Surrogate-model predictions

gallium(III) nitride, O-Li pair (O_N–Li_i) by ML-predicted HSE06 (remark: shallow levels aren't counted) => transition level (2+/0) above E_v 3.09 eV
rutile titania, Si-Ni pair (Si_Ti–Ni_i) by ML-HSE06 (remark: shallow levels aren't counted) => double donor level (2+/+) above E_v 1.82 eV